crystal & theory & remark & E$_{c}$ − E$_{F}$ at the interface [eV] \\
\hline
interface between LaCu$_{2}$ and Si (001) & ML-r2SCAN with HSE06 band edges & this method failed a lab check & 0.20 \\
interface between Ti$_{3}$AlC$_{2}$ and Si (111), with interfacial Te & ML-r2SCAN with HSE06 band edges & this method failed a lab check & 0.25 \\
interface between NbMnGe and Ge (001) & ML-r2SCAN with HSE06 band edges & this method failed a lab check & 0.55 \\
interface between HfRh$_{3}$ and 6H-SiC (0001) & ML-r2SCAN with HSE06 band edges & this method failed a lab check & 1.22 \\
IrSn2 on AlP(110) & ML-r2SCAN with HSE06 band edges & this method failed a lab check & 0.89 \\
interface between ScB$_{2}$ and AlN (0001) & ML-r2SCAN with HSE06 band edges & this method failed a lab check & 3.45 \\
IrGa on InP(001) & ML-r2SCAN with HSE06 band edges & this method failed a lab check & 0.35 \\
interface between Be$_{5}$Au and Si (111) & ML-r2SCAN with HSE06 band edges & this method failed a lab check & 0.64 \\
interface between PtSn and 6H-SiC (000$\bar{1}$) & ML-r2SCAN with HSE06 band edges & this method failed a lab check & 0.99 \\
interface between NbB and Ge (111) & ML-r2SCAN with HSE06 band edges & this method failed a lab check & 0.59 \\
interface between CuSe$_{2}$ and Ge (001) & ML-r2SCAN with HSE06 band edges & this method failed a lab check & 0.40 \\
interface between LaS and GaAs (110) & ML-r2SCAN with HSE06 band edges & this method failed a lab check & 0.72 \\
interface between YGa$_{2}$ and 4H-SiC (0001) & ML-r2SCAN with HSE06 band edges & this method failed a lab check & 1.29 \\
TaSi2 on c-BN(110) & ML-r2SCAN with HSE06 band edges & this method failed a lab check & 2.86 \\
interface between Yb$_{3}$Si$_{5}$ and AlN (10$\bar{1}$0) & ML-r2SCAN with HSE06 band edges & this method failed a lab check & 2.46 \\
interface between Ti$_{2}$Ga and O-terminated diamond (001) & ML-r2SCAN with HSE06 band edges & this method failed a lab check & 2.85 \\